Approximate values from a learned model for real and hypothetical materials (not calculations).

compound & symmetry & system & theory & remark & result \\
\hline
H-terminated diamond (001)/RhGe interface & - & - & ML-r²SCAN with HSE06 band edges & this method failed a lab check & φ$_{Bn}$ 4.91 eV \\
β-Ga$_{1.75}$Al$_{0.25}$O$_{3}$/β-ScGaO$_{3}$ heterojunction on a (001) β-Ga$_{2}$O$_{3}$ substrate & - & - & an ML model of a dielectric-dependent hybrid+SOC & this method failed a lab check & CBO (β-ScGaO$_{3}$ − β-Al$_{0.25}$Ga$_{1.75}$O$_{3}$) 0.85 eV \\
Na$_{2}$GeS$_{3}$ & Cmc2$_{1}$, no. 36 & - & an ML model of an optimally tuned hybrid with spin-orbit coupling & - & predicted VBM–CBM gap 4.46 eV \\
3C-SiC (001)/TiPt$_{3}$ interface & - & - & ML-r2SCAN meta-GGA & - & interfacial energy 1.01 J/m^2 \\
Ge (110)/YB$_{2}$ interface & - & - & ML-r²SCAN with HSE06 band edges & this method failed a lab check & φ$_{Bn}$ 0.54 eV \\
MoSi$_{2}$ (001) [I4/mmm]/LiZnP (110) [F$\bar{4}$3m] Schottky contact & - & - & ML-r²SCAN+rVV10 with HSE06 band edges & this method failed a lab check & φ$_{Bn}$ 0.94 eV \\
SrRuO$_{3}$ (010) [Pnma]/TaN (100) [Fm$\bar{3}$m] interface, lattice match 2 & - & - & ML-r²SCAN+rVV10 & this method failed a lab check & ideal work of separation 4.11 J/m^2 \\
(010)-oriented Gd$_{2}$Mo$_{3}$O$_{12}$ surface & Pbcn, no. 60 & from the bulk band edges & ML-HSE06 hybrid DFT & - & ionization potential 10.10 eV \\
Ga$_{0.875}$In$_{0.125}$As/In$_{0.375}$Al$_{0.625}$As$_{0.9375}$Sb$_{0.0625}$ heterojunction on a (001) GaAs substrate & - & - & ML-HSE06+SOC & this method failed a lab check & VBO (In$_{0.125}$Ga$_{0.875}$As − In$_{0.375}$Al$_{0.625}$As$_{0.9375}$Sb$_{0.0625}$) 0.09 eV \\
amorphous Si$_{0.63}$Al$_{0.29}$Y$_{0.08}$O$_{1.81}$ & - & - & an ML model of a learned potential & - & density ρ 2.56 g/cm^3 \\
3C-SiC (001)/Ni$_{2}$In interface & - & - & ML-r²SCAN with HSE06 band edges & this method failed a lab check & φ$_{Bn}$ 0.70 eV \\
Sr$_{2}$TiSiO$_{6}$ & P$\bar{1}$, no. 2 & - & ML-HSEsol & - & ΔE$_{f}$ -3.24 eV atom⁻¹ \\